1. CaNi$_4$Al$_2$ (I4/mcm, no. 140), (1 0 0) face: ML-RPBE adsorption energy of N by RPBE -0.46 eV